Wherever a method is named below, the value is a machine-learned estimate of what it would give, not a calculation or measurement. Some random noise has been added.

The entry for the YRh5/Si(110) interface with Ga substituting for Si (remark: an idealized interface) records the surrogate r²SCAN best-site segregation energy (interface minus semiconductor interior) as -1.2 eV.
For an extra vanadium atom between lattice sites at the junction of W5Si3 and Si(111) (remark: an idealized interface), the segregation energy (final minus initial energy as the dopant leaves the semiconductor interior for the best interface site) expected from surrogate r²SCAN is -2.4 eV.
If surrogate r²SCAN is used for an interstitial Ti atom at the interface that Si(001) forms with amorphous La0.8Si0.2O1.6 (remark: an idealized interface; a learned potential made the glass), the resulting interfacial segregation energy (energy at the preferred interface site, taking the semiconductor interior as zero) is 0.7 eV.
Evaluating the interface segregation energy (referenced to the dopant inside the semiconductor, negative if the best interface site attracts it) for interstitial B at the Mn5Ge3/SiGe(110) interface (remark: an idealized interface) with surrogate r²SCAN gives -3.4 eV.
Estimated dopant segregation energy (best interface site relative to the semiconductor interior, negative if the interface is preferred) for S at a site normally held by Si at the interface of Pt3In (relaxed from COD 9009698) on Si(001) (remark: an idealized interface) (surrogate r²SCAN): -2.1 eV.
The surrogate r²SCAN prediction for the interface segregation energy (referenced to the dopant inside the semiconductor, negative if the best interface site attracts it) of the Sb (arsenic type)/Si(111) heterointerface hosting the B_i defect (remark: an idealized interface) is -2.3 eV.
Surrogate r²SCAN bulk-to-interface transfer energy (dopant energy at the best interface site minus that in the semiconductor) for one S atom in place of a host Si atom at an interface site in the SrGe/Si(110) stack (remark: an idealized interface): -3.2 eV.
Question: For one B atom in an interstitial position at the interface of Pt2Si on Si(110) (remark: an idealized interface), what is the segregation energy per atom (most stable interface position minus a position inside the semiconductor) in surrogate r²SCAN? Answer: -2.6 eV.
Within the surrogate r²SCAN approximation, the minimum segregation energy (interface minus semiconductor interior, at the most favourable site) for Sb substituting for Si placed at the alpha-FeSi2-on-Si(001) interface (remark: an idealized interface) takes the value -0.46 eV.
Estimated interfacial segregation energy for a single Cu interstitial placed at the Cr3Ga-on-Si(110) interface (remark: an idealized interface) (surrogate r²SCAN): about -2.01 eV.
Note on a single In atom replacing Ge at an interface site in the NiSi2/Ge(111) stack (remark: an idealized interface): segregation energy per dopant atom with surrogate r²SCAN is -0.8 eV.
Next is La5Si3 (relaxed from COD 1531377) on Si(001) with interstitial C at the interface (remark: an idealized interface), where surrogate r²SCAN puts the energy of segregation (dopant at the optimal interface site minus dopant in the semiconductor) at -2.65 eV.
As for V3Pd on Ge(110) with substitutional Ga on the Ge site at the interface (remark: an idealized interface), the segregation energy with surrogate r²SCAN comes out at -0.6 eV.
Question: For Al on the Si sublattice placed at the PtSn-on-Si(111) interface (remark: an idealized interface), what is the segregation energy (dopant energy at the best interface site minus that inside the semiconductor) in surrogate r²SCAN? Answer: -1.71 eV.
Question: For the Nb interstitial in the interfacial region of amorphous Ho0.7Si0.3O1.41N0.16/Ge(001) (remark: an idealized interface; a learned potential made the glass), what is the segregation energy in surrogate r²SCAN? Answer: -7.19 eV.
The surrogate r²SCAN result for the interfacial segregation energy of Ni2Ge on Si(110) with one Ge atom in place of a host Si atom at the interface (remark: an idealized interface) is 0.01 eV.
The surrogate r²SCAN number for the segregation energy (negative when the best interface site is more stable than a site inside the semiconductor) of the ScSi/Si(111) heterointerface hosting the Ag_i defect (remark: an idealized interface) is -1.45 eV.
